Note: every value here is a machine-learned estimate of the named method's result; none was calculated or measured. Some random noise has been added.

For the Cr(110)/WB(112) (α-MoB type) stack with boron at a coverage of 0.83 ML between the layers (remark: not checked against measurements), the surrogate r²SCAN relaxed interfacial work of separation is about 3.9 J m-2.
We report the surrogate r2SCAN+rVV10 impurity-modified work of separation for an interface holding 13.5 atoms/nm² of oxygen between Sn(100) and ZrN(110) (rock salt type) (remark: this method has passed no lab check, and failed one on pairs that react) as 1.3 J m-2.
System: Sb(0001)/Nb-terminated NbB2(0001) (aluminium diboride type) with 6.5 chlorine atoms per square nanometre between film and substrate (remark: this method has passed no lab check, and failed one on pairs that react); functional: surrogate r2SCAN+rVV10; relaxed separation work (lower of the values for leaving the impurity on the film or on the substrate): about 0.6 J m-2.
We consider In2O3(110) (bixbyite structure) covered first with 2.8 atoms/nm² of boron and then with Au(001) (remark: not checked against measurements), for which the surrogate r²SCAN separation energy per unit area (after relaxation, impurity kept on the side that minimizes the energy) is 0.5 J m-2.
For the separation energy per unit area (after relaxation, impurity kept on the side that minimizes the energy) for the Bi(0001)/ThO2(111) (fluorite type) interface after the addition of 9.0 atoms/nm² of oxygen (remark: this method failed a lab check: a work of adhesion's change between two substrates), the surrogate r2SCAN+rVV10 value is 0.8 J m-2.
For the Pt(001)/Y2Si2O7(110) (thortveitite type) junction incorporating 7.6 fluorine atoms per square nanometre (remark: this method failed a lab check: a work of adhesion's change between two substrates), the surrogate r2SCAN+rVV10 relaxed work of separation (impurity left on the energetically preferred surface) is 1.4 J m-2.
Modelling Ag(001) bonded to TiN(001) (rock salt type) with boron impurities at 1.1e15 cm⁻² in between (remark: not checked against measurements) with surrogate r²SCAN, one finds that the separation energy per unit area (after relaxation, impurity kept on the side that minimizes the energy) is 1.6 J m-2.
Within surrogate r²SCAN, the relaxed work of separation (impurity left on the energetically preferred surface) for the W(110)/Nb2O5(111) (B-type pentoxide type) interface with 0.57 ML of nitrogen (remark: not checked against measurements) comes to about 0.85 J m-2.
The relaxed separation work for Ag(001) in contact with PtCoO2(01-12) (delafossite type) across an interface containing a sheet density of 1.0e15 chromium atoms per cm² (remark: not checked against measurements), according to surrogate r²SCAN, is 2.0 J m-2.
The entry for VN(001) (rock salt type) coated with Ag(111), with chlorine at 1/4 monolayer coverage at the boundary (remark: not checked against measurements) records the surrogate r²SCAN relaxed work of adhesion as 0.3 J m-2.
Note that the surrogate r²SCAN relaxed film-substrate work of separation for Co(0001)/Al-terminated Ti2AlC(0001) (211 MAX type) with 1/2 ML of chlorine between film and substrate (remark: not checked against measurements) is 0.5 J m-2.
The surrogate r2SCAN+rVV10 prediction for the relaxed work of separation (impurity left on the energetically preferred surface) of Tl(0001) bonded to Li2SiO3(100) (lithium metasilicate type) with 1.3e15 phosphorus atoms per square centimetre in between (remark: this method failed a lab check: a work of adhesion's change between two substrates) is 0.13 J m-2.
System: the Y(0001)/ZrO2(001) (tetragonal zirconia structure) junction incorporating 1.2e15 atoms/cm² of chlorine (remark: not checked against measurements); functional: surrogate r²SCAN; work of separation: 0.9 J m-2.
Question: For the Fe(110)/B-terminated TiB2(0001) (aluminium diboride type) interface after the addition of 2/3 ML of nitrogen (remark: not checked against measurements), what is the separation energy per unit area (after relaxation, impurity kept on the side that minimizes the energy) in surrogate r²SCAN? Answer: about 2.1 J m-2.
For Co(0001) in contact with WSi2(001) (molybdenum disilicide type) across an interface containing an amount of zirconium equivalent to 1/3 ML (remark: not checked against measurements), the relaxed work of separation (cost per unit area of detaching the film, with the impurity on the more favourable face) expected from surrogate r²SCAN is 3.0 J m-2.
If you need the work of separation after relaxation for the Ag(111)/N-terminated Ta2N(-12-11) (ε-Fe2N type) stack with oxygen at 3/4 monolayer coverage between the layers (remark: not checked against measurements), surrogate r²SCAN gives about 0.1 J m-2.
